Estimated by a model fitted to DFT

ML-predicted HSE06 predicts that N substituting for O next to substitutional Na on the Hf site in HfO2 (Pca21) has a pair binding energy (N_O(+3) + Na_Hf(-3) → N_O–Na_Hf(0)) of 2.81 eV.